- orthorhombic Sc₄Ho₂S₉ (P2₁2₁2₁): ML-r2SCAN and r2SCAN+rVV10 electronic permittivity 7.44
- trigonal Cd₂Zn₄Te₃SeS₂ (P312): ML-DFT (r2SCAN) electronic permittivity by r2SCAN 6.83
- monoclinic V₂SrO₆ (C2/m): ML-DFT (r2SCAN) electronic permittivity by r2SCAN 3.76
- In3PO4 (P63): ML-hybrid DFT (HSE06) electronic permittivity 6.64
- BaSr2H2Cl6 (C222): ML-r2SCAN and r2SCAN+rVV10 electronic permittivity 2.74
- monoclinic Zr₄As₂O₁₃ (C2): ML-DFT (r2SCAN) electronic permittivity 4.20
- CuCrGeS4 (P21): ML-r2SCAN and r2SCAN+rVV10 electronic permittivity 9.5
- monoclinic Hg₃O₂Cl₂ (P2₁/c): ML-DFT (r2SCAN) electronic permittivity 5.64
- tetragonal TaNaO₃ (I4̄2d): ML-DFT (r2SCAN) electronic permittivity by r2SCAN 4.34
- tetragonal MnLaSbO (P4/nmm): ML-hybrid DFT (HSE06) electronic permittivity 8.8
- monoclinic InGaP₂O₈ (C2/m): ML-PBEsol+U electronic permittivity 3.28
- rhombohedral BiY₃O₆ (R3̄): ML-hybrid DFT (HSE06) electronic permittivity 4.16
- orthorhombic Cu₃FeV₃RbO₁₆ (Imma): ML-r2SCAN+U and HSE06 electronic permittivity 5.48
- triclinic V₂AlLaO₆ (P1): ML-hybrid DFT (HSE06) electronic permittivity 4.64
- cubic IrLi₃H₆ (Im3̄m): ML-DFT (r2SCAN) electronic permittivity 3.78
- monoclinic Bi₂Sr₂O₂Te₃ (C2/m): ML-DFT (r2SCAN) electronic permittivity 11.5